Surrogate-model predictions

Compound	Case	Method	Remark	Location of ε(+1/-1) above the valence band edge [eV]
monoclinic HfO2	S substituting for O in the first coordination shell of one Mn atom in place of a host Hf atom	ML-HSE06	shallow levels aren't counted	2.43